Machine-learning estimates (not calculations).

We ran ML-r²SCAN with HSE06's shift on non-crystalline Zr37Ga21S42 (remark: a learned potential made the glass; this method failed a lab check) and found that its estimated E_g (Tauc) is 2.37 eV. We ran ML-r2SCAN on Y2PtCu4Ga3 (P-4m2, no. 115) and found that its ħω_p is 5.01 eV. We ran ML-r2SCAN on a neutral Mg-site vacancy (V_{Mg}) in Mg2Zr3O8 (P63mc, no. 186) (Mg-rich chemical potentials) and found that its formation energy E_f is 9.43 eV. When Si10Ge10Sb2As3P15 (C2, no. 5) is calculated with ML-G0W0 with spin-orbit coupling, the estimated E_gap is 1.20 eV.